| Crystal | Functional | Remark | Predicted E_Tauc [eV] |
|---|---|---|---|
| amorphous SiO2–SrO–HfO2 (81 mol% SiO2, 11 mol% SrO, 8 mol% HfO2) | ML-r2SCAN with HSE06's shift | a learned potential made the glass; this method failed a lab check | 6.5 |
| Al58Mg42 glass (at.%) | ML-r2SCAN with HSE06's shift | a learned potential made the glass; this method failed a lab check | 2.2 |
| amorphous SiO2–P2O5–TiO2 (77.1 mol% SiO2, 11.7 mol% P2O5, 11.2 mol% TiO2) | ML-r2SCAN with HSE06's shift | a learned potential made the glass; this method failed a lab check | 4.8 |
| amorphous Ge22As23Sb17Se38 (at.%) | ML-r2SCAN with HSE06's shift | a learned potential made the glass; this method failed a lab check | 0.9 |
| amorphous SnO2–In2O3–ZrO2–WO3 (43.6 mol% SnO2, 11.7 mol% In2O3, 22.3 mol% ZrO2, 22.3 mol% WO3) | ML-r2SCAN with HSE06's shift | a learned potential made the glass; this method failed a lab check | 3.7 |
| amorphous Hf0.96Ge0.02Al0.02O0.3N1.13 | ML-r2SCAN with HSE06's shift | a learned potential made the glass; this method failed a lab check | 2.9 |
| amorphous Zr69Cr31 oxide | ML-r2SCAN with HSE06's shift | a learned potential made the glass; this method failed a lab check | 3.9 |
| amorphous HfO2–Nb2O5–WO3–ZrO2 (48.6 mol% HfO2, 13 mol% Nb2O5, 24.9 mol% WO3, 13.6 mol% ZrO2) | ML-r2SCAN with HSE06's shift | a learned potential made the glass; this method failed a lab check | 4.2 |